Estimates, from a fitted model

compound | ML-estimated mean atomic volume [Å³]
NaLiF2 is 10.4
VSbPd$_{2}$ is 16.1
Bi$_{2}$Pt$_{0.1}$Pd$_{0.9}$ is 25
Al$_{4}$Nd$_{3}$Ge is 23
CeCd2Ge3PO7 is 15.2
GaPr$_{11}$Ce$_{6}$ is 34
C$_{9}$H$_{7}$F$_{2}$BrCs$_{2}$ is 14.4
Pr6FeTe2 (P-62m) is 29
VCoNaO$_{4}$ is 12.1
ZrMgH is 15.5
Pr$_{2}$As$_{3}$Si$_{9}$N$_{19}$ is 12.3
P$_{3}$H$_{8}$N$_{2}$O$_{8}$ is 9.8
Sc$_{2}$H$_{8}$CS$_{9}$ is 17.7
BeBrC6N3O2 is 17.1
Pt$_{6}$BiLi$_{3}$ is 15.5
SnCu$_{3}$O$_{4}$ is 12.3